Calculated results with some random noise added

- HfZrO4 (Pc), Al on Zr's site next to Y on Zr's site, an ordered alloy: approximate HSE06 hybrid DFT (0/-2) thermodynamic transition level above the valence band edge 1.23 eV
- c-silicon, complex formed by a Zn substitutional and a Bi substitutional: approximate HSE06 hybrid DFT (0/-1) thermodynamic transition level above the valence band edge 0.34 eV
- baddeleyite-type hafnia, complex formed by N at the O position and F at the O position: approximate HSE06 hybrid DFT (remark: F_O–N_O(+6) may not be converged) (+6/+5) thermodynamic transition level above the valence band edge 0.39 eV
- 4H-silicon carbide (P6₃mc, hexagonal), complex formed by P at the C position and Mg at the Si position: approximate HSE06 hybrid DFT pair binding energy for Mg_Si′ + P_C• ⇌ (Mg_Si–P_C)× (> 0 is attractive) 0.79 eV